Within ML-DFT (PBEsol), trigonal EuMn2P2 (P-3m1, No. 164) is found to have a ρ(300 K) of 61 μΩ·cm. Within ML-r2SCAN meta-GGA, orthorhombic Ti12In2Bi2N9 (Fmm2, No. 42) is found to have a ρ(300 K) of 41.9 μΩ·cm. tetragonal Be4Al3ZnRu6 (P-4m2, No. 115) was studied in ML-r2SCAN meta-GGA, where its ρ(300 K) equals 13.7 μΩ·cm. Within ML-r2SCAN meta-GGA, orthorhombic Sr9Hf4Mg12Ag8 (Pmm2, No. 25) is found to have a ρ(300 K) of 71 μΩ·cm.